Surrogate-model predictions

formula; symmetry; case; theory; remark; result
2H-WSe2; -; 1NN complex of Al at a site normally held by W with one O atom in place of a host Se atom; ML-estimated HSE06; shallow levels aren't counted; transition level for 0/-1 relative to the VBM 0.15 eV
Al2O3; -; Mg_int [0], θ-phase; ML-r2SCAN; -; energy barrier for diffusion (excluding formation) 0.59 eV
monoclinic HfO2; P21/c; substitutional C on the O site adjacent to W substituting for Hf; estimated HSE06; -; binding energy of the -3 complex -0.04 eV
hexagonal La2O3; -; S_O substitutional defect adjacent to one Ti atom in place of a host La atom; ML-estimated HSE06; shallow levels aren't counted; 0/-1 ionization level above the VBM 4.4 eV
zinc-blende ZnS; -; K atom at an interstitial site beside Zr substituting for Zn; ML-estimated HSE06; -; binding energy for all-neutral constituents 0.38 eV
zinc-blende InP; -; C substituting for In adjacent to As at a site normally held by In; ML-HSE06; shallow levels aren't counted; +1/-1 charge-state transition energy above the VBM 1.35 eV
2H-MoS2; P63/mmc; substitutional Ti on the Mo site in the first coordination shell of As on the S sublattice; ML-estimated HSE06; -; binding energy (positive if they attract) (between neutral defects) 0.43 eV
4H-SiC; -; complex of substitutional F on the C sublattice and Sb replacing a Si atom; ML-estimated HSE06; -; binding energy (positive if they attract) (between neutral defects) 2.47 eV
quartz-type GeO2; -; interstitial Lu atom, q = +3; estimated r2SCAN; -; migration barrier 0.65 eV
BAs; F-43m; -1 state of H_i, zinc-blende; surrogate HSE06; -; kinetic barrier to long-range diffusion 1.02 eV
w-AlN; -; nearest-neighbor pair of a Co_i interstitial and carbon replacing a nitrogen atom; ML-estimated HSE06; -; binding energy, neutral complex from neutral partners 4.11 eV
diamond; -; single B atom replacing C immediately neighbouring Bi substituting for C; estimated HSE06; -; energy gain upon B_C(-1) + Bi_C(0) → B_C–Bi_C(-1) 0.24 eV
low quartz (SiO2); -; Be-on-Si substitution immediately neighbouring Sr occupying one Si site; estimated HSE06; shallow levels aren't counted; transition level above valence band (-2/-3) 4.79 eV
Sc2O3; Ia-3; iron hopping via vacancies, bixbyite, on Sc's site, paired with a vacancy of Sc, charge -3; ML-predicted r2SCAN; -; long-range migration barrier 2.27 eV
wurtzite ZnO; -; complex of one Zr atom in place of a host Zn atom and P occupying one O site at nearest-neighbour separation; estimated HSE06; shallow levels aren't counted; +3/+2 level, VBM-referenced 0.16 eV
BeO; P63mc; Hf on the Be site paired with a Be vacancy in charge state -2, wurtzite; ML-predicted r2SCAN; -; diffusion barrier 2.4 eV